A fitted model's guesses

Task: estimate the ML-r2SCAN+rVV10 with HSE06 band edges result for R-3m B6P(10-11) on I-42d CaGeN2(100).
Answer: valence-band edge of B6P above that of CaGeN2 0.3 eV

Q: What does ML-r2SCAN+rVV10 with HSE06 band edges give for R-3m AgScO2(0001) on Pm-3m TlCl(110)?
A: The valence-band edge of AgScO2 above that of TlCl is 0.5 eV.

Q: What does ML-r2SCAN+rVV10 with HSE06 band edges give for R-3m Bi2GeTe4(0001) on Pm-3m SrTiO3(110)?
A: The valence-band edge of Bi2GeTe4 above that of SrTiO3 is 1.9 eV.

Q: What does ML-r2SCAN+rVV10 with HSE06 band edges give for Sb2S3(101) with a cubic ZrO2(111) overlayer, lattice match 2?
A: The valence-band edge of ZrO2 above that of Sb2S3 is -1.9 eV.

Q: What does ML-r2SCAN+rVV10 with HSE06 band edges give for BaZrO3(100) with a BaO(100) overlayer?
A: The valence-band edge of BaO above that of BaZrO3 is 0.5 eV.

Q: What does ML-r2SCAN+rVV10 with HSE06 band edges give for trigonal La2O3(01-11) with a BaMg2Sb2(0001) overlayer?
A: The valence-band edge of BaMg2Sb2 above that of La2O3 is 3.0 eV.

Q: What does ML-r2SCAN+rVV10 with HSE06 band edges give for ZnAl2O4(100) with a BaB2Se6(001) overlayer?
A: The valence-band edge of BaB2Se6 above that of ZnAl2O4 is 2.9 eV.

Task: estimate the ML-r2SCAN+rVV10 with HSE06 band edges result for SnO2(100) with a TmN(100) overlayer (remark: 4f levels left out).
Answer: valence-band edge of TmN above that of SnO2 3.4 eV

Q: What does ML-r2SCAN+rVV10 with HSE06 band edges give for Fm-3m NaBr(100) on R-3 ZnSnF6(11-20)?
A: The valence-band edge of NaBr above that of ZnSnF6 is 4.0 eV.

Task: estimate the ML-r2SCAN+rVV10 with HSE06 band edges result for CuInSe2(101) with a NaAlF4(010) overlayer.
Answer: valence-band edge of NaAlF4 above that of CuInSe2 -4.2 eV

Task: estimate the ML-r2SCAN+rVV10 with HSE06 band edges result for Fm-3m BaO(100) on Pnma BaCu2Se2(100), fit 2.
Answer: valence-band edge of BaO above that of BaCu2Se2 -1.2 eV

Task: estimate the ML-r2SCAN+rVV10 with HSE06 band edges result for Y2SiO5(20-1) with a HfS2(0001) overlayer.
Answer: valence-band edge of HfS2 above that of Y2SiO5 0.9 eV

Q: What does ML-r2SCAN+rVV10 with HSE06 band edges give for ThO2(111) with a RbHoS2(11-20) overlayer (remark: 4f levels left out)?
A: The valence-band edge of RbHoS2 above that of ThO2 is 1.7 eV.

Q: What does ML-r2SCAN+rVV10 with HSE06 band edges give for P4/nmm PbBrF(001) on P4mm PbTiO3(100)?
A: The valence-band edge of PbBrF above that of PbTiO3 is -2.0 eV.

Q: What does ML-r2SCAN+rVV10 with HSE06 band edges give for AlGaAs2(001) [zincblende (100)] with a BaSnO3(100) overlayer?
A: The valence-band edge of BaSnO3 above that of AlGaAs2 is -2.1 eV.

Task: estimate the ML-r2SCAN+rVV10 with HSE06 band edges result for Bi2GeTe4(0001) with a K2O(111) overlayer.
Answer: valence-band edge of K2O above that of Bi2GeTe4 0.2 eV